Throughout this document, values are a machine-learned model's estimates of what the named functional would produce, not calculations or measurements. Some random noise has been added.

The ML-predicted HSE pairing energy for neutral defects (energy cost of separating the pair) for C replacing B next to the Pt interstitial in zinc-blende boron arsenide is 1.09 eV.
Next is vanadium at the Sc position next to Mg at the Sc position in cubic scandium oxide (Ia-3), where ML-predicted HSE puts the pairing energy for neutral pair from neutral constituents (energy released on pairing) at 4.7 eV.
For a system consisting of Au on Be's site next to interstitial Fe in wurtzite BeO (P63mc), the ML-predicted HSE Eb (positive = bound) for neutral defects is 6.4 eV.
For a system consisting of Co on Si's site next to Hf on Si's site in diamond cubic Si (Fd-3m), the ML-predicted HSE binding energy (positive if they attract) (between neutral defects) is about 1.29 eV.
The interface segregation energy (lowest-energy interface site minus semiconductor bulk site) for interstitial cobalt at the interface of silicon (111) with an overlayer of molybdenum (remark: an idealized interface), according to ML-predicted r²SCAN, is -2.1 eV.
Based on ML-predicted HSE, the binding energy (neutral pair from neutral constituents, > 0 is attractive) for a nearest-neighbor Fe_Sn–Te_O pair in rutile SnO2 is estimated at 2.19 eV.
For reference, the ML-predicted r²SCAN interface segregation energy for an extra carbon atom between lattice sites at the junction of palladium monosilicide (MnP type) and silicon (110) (remark: an idealized interface) is about -1.9 eV.
Result for B-terminated scandium diboride (11$\bar{2}$1) (aluminium diboride structure) coated with ruthenium (0001), with a sheet density of 2.4e14 boron atoms per cm² at the boundary (remark: not checked against measurements), ML-predicted r²SCAN level, work of separation (relaxed separated slabs minus the joined interface, per unit area, with the impurity on its preferred side): 4.7 J/m^2.
The predicted interfacial segregation energy for a single fluorine interstitial sitting between the Sc$_{5}$Sn$_{3}$ (relaxed from COD 8104090) film and the silicon (100) surface (remark: an idealized interface), using ML-predicted r²SCAN, is about -2.94 eV.
Turning to tin (100) on B-terminated zirconium diboride (0001) (aluminium diboride structure) with fluorine at an areal density of 8.0 nm^-2 where the two meet (remark: this method has passed no lab check, and failed one on pairs that react), the ML-predicted r2SCAN+rVV10 impurity-modified work of separation amounts to 1.6 J/m^2.
In the case of the Al$_{3}$Sc (111)/titanium disilicide (111) (C54 structure) boundary decorated with an amount of boron equivalent to 0.45 ML (remark: this method has passed no lab check, and failed one on pairs that react), the separation energy per unit area (after relaxation, impurity kept on the side that minimizes the energy) from ML-predicted r2SCAN+rVV10 is 2.3 J/m^2.
The ML-predicted HSE data give the E_b (neutral pair from neutral constituents, energy cost of separating the pair) for the complex formed by a Te vacancy and a Fe-for-Cd substitution in cubic CdTe as 0.2 eV.
Based on ML-predicted r²SCAN, the bulk-to-interface transfer energy (dopant energy at the best interface site minus that in the semiconductor) for zinc at a site normally held by Si at the boundary between silicon (100) and a film of a-Nb$_{2}$O$_{5}$ (remark: an idealized interface; a learned potential made the glass) is estimated at about -1.4 eV.
The ML-predicted r²SCAN number for the minimum segregation energy (interface minus semiconductor interior, at the most favourable site) of carbon substituting for Ge located at the germanium (111)/ytterbium boundary (remark: an idealized interface) is about -1.30 eV.
